Al3Pt/amorphous ZrO2 stack, with 4.5 O/nm² at the interface; ML-DFT-r2SCAN (remark: a learned potential made the glass); work of adhesion Wad for rigid separation 3.35 J/m²